Surrogate-model predictions (not simulated directly)

BaSnO3(110) covered by K2SiF6(111); ML-r2SCAN+rVV10 (remark: this method failed a lab check); interfacial work of separation 0.4 J/m^2
Pnnm RuSb2(110) on Im-3m Mo(110); ML-r2SCAN+rVV10 (remark: this method failed a lab check); interfacial work of separation 2.9 J/m^2
Bi2TeO6(010) covered by TiW(110) [bcc (110)]; ML-r2SCAN+rVV10 (remark: this method failed a lab check); interfacial work of separation 5.1 J/m^2
P63/mmc La(0001) on Pmn21 AgCu2PS4(010); ML-r2SCAN+rVV10 (remark: this method failed a lab check); interfacial work of separation 2.9 J/m^2
CoAs(100) (Pbca) covered by Ni2Si(100); ML-r2SCAN+rVV10 (remark: this method failed a lab check); interfacial work of separation 3.0 J/m^2
R-3m KLaS2(0001) on Fd-3m Si(111), fit 3; ML-r2SCAN+rVV10 (remark: this method failed a lab check); interfacial work of separation 0.3 J/m^2
CaCN2(01-12) covered by PbS(110); ML-r2SCAN+rVV10 (remark: this method failed a lab check); interfacial work of separation 0.5 J/m^2
Sb2S3(100) covered by AlP(100); ML-r2SCAN+rVV10 (remark: this method failed a lab check); interfacial work of separation 0.8 J/m^2
RbI(100) covered by TmMg(100); ML-r2SCAN+rVV10 (remark: this method failed a lab check); interfacial work of separation 0.3 J/m^2
CuAlTe2(001) covered by FeSe2(010); ML-r2SCAN+rVV10 (remark: this method failed a lab check); interfacial work of separation 0.8 J/m^2
Yb(111) covered by Ti2AlN(0001); ML-r2SCAN+rVV10 (remark: this method failed a lab check); interfacial work of separation 2.7 J/m^2
InP(110) covered by RuTe2(100); ML-r2SCAN+rVV10 (remark: this method failed a lab check); interfacial work of separation 1.0 J/m^2
CdCl2(0001) covered by RuAl(110); ML-r2SCAN+rVV10 (remark: this method failed a lab check); interfacial work of separation 0.4 J/m^2
TlF(100) covered by AlPO4(10-10); ML-r2SCAN+rVV10 (remark: this method failed a lab check); interfacial work of separation 0.2 J/m^2
cubic HfO2(111) covered by NaMgF3(001); ML-r2SCAN+rVV10 (remark: this method failed a lab check); interfacial work of separation 1.3 J/m^2
Pnma SrHfO3(001) on F-43m InP(100), fit 2; ML-r2SCAN+rVV10 (remark: this method failed a lab check); interfacial work of separation 1.2 J/m^2
Mg4Nb2O9(0001) covered by CuAlS2(101); ML-r2SCAN+rVV10 (remark: this method failed a lab check); interfacial work of separation 0.8 J/m^2
SnF3(100) covered by ScS(100); ML-r2SCAN+rVV10 (remark: this method failed a lab check); interfacial work of separation 1.4 J/m^2
xenotime-type LaPO4(100) covered by Al(111); ML-r2SCAN+rVV10 (remark: this method failed a lab check); interfacial work of separation 0.6 J/m^2
ThCu2P2(0001) covered by Rh2P(111); ML-r2SCAN+rVV10 (remark: this method failed a lab check); interfacial work of separation 2.1 J/m^2
PtF4(100) covered by Cu3TaSe4(110); ML-r2SCAN+rVV10 (remark: this method failed a lab check); interfacial work of separation 1.3 J/m^2
F-43m CuI(110) on I4/mmm Bi2O2Te(101); ML-r2SCAN+rVV10 (remark: this method failed a lab check); interfacial work of separation 0.4 J/m^2
RbF(100) covered by Ag2O3(010); ML-r2SCAN+rVV10 (remark: this method failed a lab check); interfacial work of separation 0.5 J/m^2
YCo5(10-10) covered by Ir(100); ML-r2SCAN+rVV10 (remark: this method failed a lab check); interfacial work of separation 5.3 J/m^2
GdVO4(100) covered by hexagonal Co(0001); ML-r2SCAN+rVV10 (remark: this method failed a lab check); interfacial work of separation 1.0 J/m^2
KMgF3(100) covered by BiI3(0001); ML-r2SCAN+rVV10 (remark: this method failed a lab check); interfacial work of separation 0.2 J/m^2
BaO2(001) covered by SrZn2As2(0001); ML-r2SCAN+rVV10 (remark: this method failed a lab check); interfacial work of separation 0.6 J/m^2
LaGaO3(001) covered by Pt(110); ML-r2SCAN+rVV10 (remark: this method failed a lab check); interfacial work of separation 1.9 J/m^2
C2/m Ni3Sn4(20-1) on Fm-3m HfC(100); ML-r2SCAN+rVV10 (remark: this method failed a lab check); interfacial work of separation 2.1 J/m^2
Y6WO12(01-12) covered by hexagonal Si3N4(0001); ML-r2SCAN+rVV10 (remark: this method failed a lab check); interfacial work of separation 2.9 J/m^2
Ag2SO4(011) covered by PbO(100); ML-r2SCAN+rVV10 (remark: this method failed a lab check); interfacial work of separation 0.5 J/m^2
V2GaC(0001) covered by BeO(11-20); ML-r2SCAN+rVV10 (remark: this method failed a lab check); interfacial work of separation 2.0 J/m^2